Estimated by a model fitted to DFT

Q: What does surrogate r2SCAN+rVV10 give for a film of hexagonal Ti<sub>2</sub>GaC (10-10) on rhombohedral LaCuO<sub>3</sub> (10-14)?
A: The work of separation (WoS) is 3 J m-2.